ML-HSE06 + spin-orbit coupling gives the In$_{0.625}$Ga$_{0.375}$As$_{0.8125}$P$_{0.1875}$/GaAs$_{1-x}$Sb$_x$ (x = 0.4375) heterojunction on InP(001) (remark: this method failed a lab check) a VBO (In$_{0.625}$Ga$_{0.375}$As$_{0.8125}$P$_{0.1875}$ − GaAs$_{0.5625}$Sb$_{0.4375}$) of -0.40 eV.
ML-HSE06 + spin-orbit coupling gives In0.25Ga0.75As/In0.625Ga0.375P on GaAs(110) (remark: this method failed a lab check) a VBO (In$_{0.25}$Ga$_{0.75}$As − In$_{0.625}$Ga$_{0.375}$P) of 0.52 eV.
ML-HSE06 + spin-orbit coupling gives the In$_x$Ga$_{1-x}$P (x = 0.5)/In$_x$Al$_{1-x}$As (x = 0.375) heterojunction on InP(001) (remark: this method failed a lab check) a VBO (In$_{0.5}$Ga$_{0.5}$P − In$_{0.375}$Al$_{0.625}$As) of 0.03 eV.
ML-HSE06 + spin-orbit coupling predicts that the Si$_{0.625}$Ge$_{0.3125}$Sn$_{0.0625}$/Si$_{1-x}$Ge$_x$ (x = 0.875) heterojunction on Si$_{0.5}$Ge$_{0.5}$(001) (remark: this method failed a lab check) has a VBO (Si$_{0.625}$Ge$_{0.3125}$Sn$_{0.0625}$ − Si$_{0.125}$Ge$_{0.875}$) of -0.37 eV.
ML-HSE06 + spin-orbit coupling predicts that In0.125Al0.875As0.6875P0.3125/ZnSe0.9375Te0.0625 on Si0.5Ge0.5(001) (remark: this method failed a lab check) has a VBO (In$_{0.125}$Al$_{0.875}$As$_{0.6875}$P$_{0.3125}$ − ZnSe$_{0.9375}$Te$_{0.0625}$) of 0.24 eV.
ML-HSE06 + spin-orbit coupling gives the Al$_{0.0625}$Ga$_{0.9375}$As$_{0.5}$P$_{0.375}$Sb$_{0.125}$/AlAs$_{1-x}$Sb$_x$ (x = 0.25) heterojunction on GaAs$_{0.625}$Sb$_{0.375}$(110) (remark: this method failed a lab check) a VBO (Al$_{0.0625}$Ga$_{0.9375}$As$_{0.5}$P$_{0.375}$Sb$_{0.125}$ − AlAs$_{0.75}$Sb$_{0.25}$) of 0.31 eV.
ML-HSE06 + spin-orbit coupling gives GaAs0.75Sb0.25/In0.9375Ga0.0625P on GaAs(001) (remark: this method failed a lab check) a VBO (GaAs$_{0.75}$Sb$_{0.25}$ − In$_{0.9375}$Ga$_{0.0625}$P) of 0.69 eV.
ML-HSE06 + spin-orbit coupling gives the In$_{0.0625}$Al$_{0.25}$Ga$_{0.6875}$As/aluminum arsenide heterojunction on GaAs(110) (remark: this method failed a lab check) a VBO (In$_{0.0625}$Al$_{0.25}$Ga$_{0.6875}$As − AlAs) of 0.48 eV.
ML-HSE06 + spin-orbit coupling predicts that the indium arsenide/In$_x$Al$_{1-x}$P (x = 0.9375) heterojunction on InP(001) (remark: this method failed a lab check) has a VBO (InAs − In$_{0.9375}$Al$_{0.0625}$P) of 0.60 eV.
ML-HSE06 + spin-orbit coupling gives the Si$_{1-x}$Sn$_x$ (x = 0.0625)/germanium heterojunction on Si$_{0.5}$Ge$_{0.5}$(001) (remark: this method failed a lab check) a VBO (Si$_{0.9375}$Sn$_{0.0625}$ − Ge) of -0.71 eV.
ML-HSE06 + spin-orbit coupling gives the zinc telluride/In$_x$Al$_{1-x}$P (x = 0.875) heterojunction on In$_{0.125}$Al$_{0.875}$Sb(001) (remark: this method failed a lab check) a VBO (ZnTe − In$_{0.875}$Al$_{0.125}$P) of 0.14 eV.
ML-HSE06 + spin-orbit coupling gives the InAs$_{1-x}$Sb$_x$ (x = 0.5)/In$_{0.0625}$Ga$_{0.9375}$As$_{0.1875}$P$_{0.8125}$ heterojunction on GaP(001) (remark: this method failed a lab check) a VBO (InAs$_{0.5}$Sb$_{0.5}$ − In$_{0.0625}$Ga$_{0.9375}$As$_{0.1875}$P$_{0.8125}$) of 1.45 eV.
ML-HSE06 + spin-orbit coupling gives the In$_{0.3125}$Al$_{0.5}$Ga$_{0.1875}$N/In$_x$Ga$_{1-x}$N (x = 0.25) heterojunction on AlN(0001) (remark: this method failed a lab check) a VBO (In$_{0.3125}$Al$_{0.5}$Ga$_{0.1875}$N − In$_{0.25}$Ga$_{0.75}$N) of -0.20 eV.
ML-HSE06 + spin-orbit coupling predicts that the In$_x$Ga$_{1-x}$As (x = 0.3125)/Al$_x$Ga$_{1-x}$As (x = 0.1875) heterojunction on GaAs(001) (remark: this method failed a lab check) has a VBO (In$_{0.3125}$Ga$_{0.6875}$As − Al$_{0.1875}$Ga$_{0.8125}$As) of 0.24 eV.
ML-HSE06 + spin-orbit coupling gives the germanium/GaAs$_{1-x}$Sb$_x$ (x = 0.5) heterojunction on InP(001) (remark: this method failed a lab check) a VBO (Ge − GaAs$_{0.5}$Sb$_{0.5}$) of 0.31 eV.
ML-HSE06 + spin-orbit coupling predicts that the In$_x$Ga$_{1-x}$N (x = 0.1875)/In$_{0.0625}$Al$_{0.0625}$Ga$_{0.875}$N heterojunction on AlN(0001) (remark: this method failed a lab check) has a VBO (In$_{0.1875}$Ga$_{0.8125}$N − In$_{0.0625}$Al$_{0.0625}$Ga$_{0.875}$N) of 0.22 eV.
ML-HSE06 + spin-orbit coupling gives GaAs/In0.25Ga0.75As0.3125P0.6875 on Al0.375Ga0.625P(001) (remark: this method failed a lab check) a VBO (GaAs − In$_{0.25}$Ga$_{0.75}$As$_{0.3125}$P$_{0.6875}$) of 0.33 eV.
ML-HSE06 + spin-orbit coupling predicts that the Al$_x$Ga$_{1-x}$Sb (x = 0.6875)/In$_x$Al$_{1-x}$P (x = 0.75) heterojunction on In$_{0.125}$Al$_{0.875}$Sb(001) (remark: this method failed a lab check) has a VBO (Al$_{0.6875}$Ga$_{0.3125}$Sb − In$_{0.75}$Al$_{0.25}$P) of 0.47 eV.
ML-HSE06 + spin-orbit coupling gives Si0.09375Ge0.90625/In0.3125Al0.5Ga0.1875P on GaAs(110) (remark: this method failed a lab check) a VBO (Si$_{0.09375}$Ge$_{0.90625}$ − In$_{0.3125}$Al$_{0.5}$Ga$_{0.1875}$P) of 1.27 eV.
ML-HSE06 + spin-orbit coupling gives the Zn$_{0.5}$Cd$_{0.25}$Mg$_{0.25}$S$_{0.6875}$Se$_{0.3125}$/Zn$_x$Cd$_{1-x}$S (x = 0.6875) heterojunction on GaAs(001) (remark: this method failed a lab check) a VBO (Zn$_{0.5}$Cd$_{0.25}$Mg$_{0.25}$S$_{0.6875}$Se$_{0.3125}$ − Zn$_{0.6875}$Cd$_{0.3125}$S) of -0.01 eV.
ML-HSE06 + spin-orbit coupling gives the In$_x$Ga$_{1-x}$As (x = 0.625)/AlAs$_{1-x}$Sb$_x$ (x = 0.375) heterojunction on InP(001) (remark: this method failed a lab check) a VBO (In$_{0.625}$Ga$_{0.375}$As − AlAs$_{0.625}$Sb$_{0.375}$) of 0.11 eV.
ML-HSE06 + spin-orbit coupling predicts that In0.1875Al0.0625Ga0.75As/GaAs0.5625P0.4375 on GaAs(001) (remark: this method failed a lab check) has a VBO (In$_{0.1875}$Al$_{0.0625}$Ga$_{0.75}$As − GaAs$_{0.5625}$P$_{0.4375}$) of 0.17 eV.
ML-HSE06 + spin-orbit coupling predicts that the Hg$_x$Cd$_{1-x}$Te (x = 0.4375)/indium antimonide heterojunction on InSb(001) (remark: this method failed a lab check) has a VBO (Hg$_{0.4375}$Cd$_{0.5625}$Te − InSb) of -0.36 eV.
ML-HSE06 + spin-orbit coupling gives the In$_{0.625}$Al$_{0.375}$As$_{0.625}$Sb$_{0.375}$/Hg$_x$Mg$_{1-x}$Te (x = 0.125) heterojunction on CdTe(001) (remark: this method failed a lab check) a VBO (In$_{0.625}$Al$_{0.375}$As$_{0.625}$Sb$_{0.375}$ − Hg$_{0.125}$Mg$_{0.875}$Te) of 0.98 eV.